At the ML-DFT-r2SCAN level, a Fe contact to AlGaSb2(001) shows an interfacial energy σ of 3.27 J m⁻².
According to ML-DFT-r2SCAN, a ScPd2Ga contact to CdS(0001) has an interfacial energy σ of -0.70 J m⁻².
At the ML-DFT-r2SCAN level, a Ta3B4 contact to 4H-SiC(000-1) shows an interfacial energy σ of 2.22 J m⁻².
According to ML-DFT-r2SCAN, WB2 on Ga2AsP(001) has an interfacial energy σ of 1.76 J m⁻².
At the ML-DFT-r2SCAN level, Ag3In on AlGaN2(0001) shows an interfacial energy σ of 1.30 J m⁻².
According to ML-DFT-r2SCAN, a BaSi6 contact to CdSe(000-1) has an interfacial energy σ of -1.42 J m⁻².
According to ML-DFT-r2SCAN, Pd on GaN(0001) has an interfacial energy σ of 0.17 J m⁻².
At the ML-DFT-r2SCAN level, a FeCo2Si contact to GaN(000-1) shows an interfacial energy σ of 2.82 J m⁻².
At the ML-DFT-r2SCAN level, a NiSb contact to Ga2AsSb(110) shows an interfacial energy σ of 0.68 J m⁻².
At the ML-DFT-r2SCAN level, a TaN contact to AlGaN2(0001) shows an interfacial energy σ of -1.09 J m⁻².
At the ML-DFT-r2SCAN level, YNi on Ge(111) shows an interfacial energy σ of -1.18 J m⁻².
According to ML-DFT-r2SCAN, a ScRh3 contact to Ge(100) has an interfacial energy σ of -0.32 J m⁻².